Estimates for ideal, clean interfaces

monoclinic Pt₅Se₄(001) on a tetragonal HfH₂(112) substrate by ML-estimated r²SCAN+rVV10 → ideal work of separation (W_sep) 2.2 J/m²